Approximate values: calculated results with some random noise added.

We report the approximate HSE 3D migration barrier for interstitial palladium diffusion in cubic BN (F-43m, zinc-blende, q=+2, unpaired electrons: 2) (remark: If the spin changes on the way, to 0 unpaired electrons, the barrier in r2SCAN could be as low as 2.29 eV; In HSE06 the form with 0 unpaired electrons is 0.10 eV lower, and its own barrier is 2.36 eV) as about 2.5 eV.
The entry for the single-layer WSe2/amorphous Ta0.8La0.2O1.97N0.22 interface (remark: a learned potential made the glass; this method failed its lab check) records the approximate r2SCAN with hybrid band edges hole tunneling barrier as 2.2 eV.
The approximate HSE prediction for the metastable (4-/3-) thermodynamic transition level below the conduction band edge of Va_{Hf} in monoclinic ordered Hf0.5Zr0.5O2 (Pc, compositionally ordered alloy) (remark: v_Hf can rearrange into a lower defect) is 4.1 eV.
For a system consisting of In_Si at the a-Ti0.50Si0.50/Si contact (sample 2, plane 2, site 1, neighbours: 1 Ti, 4 Si), the approximate r2SCAN (VASP, relaxed, spin orbit: False) change in n-type Schottky barrier height is about 0.09 eV.
The approximate HSE functional places the pairing energy for Al_{Si}^- + Ga_{Si}^0 -> (Al_{Si}–Ga_{Si})^- (positive = bound) for Al on Si's site next to Ga on Si's site in α-quartz SiO2 (P3221) at about 0.72 eV.
With exchange and correlation described by approximate r2SCAN (VASP, relaxed), the change in n-type Schottky barrier height for the Se-for-Ge substitution on the amorphous side of the Ti0.50(Si,Ge)0.50/Si0.5Ge0.5 junction (sample 4, site 3, local environment: 4 Ti, 2 Ge, 1 Si) is 0.14 eV.
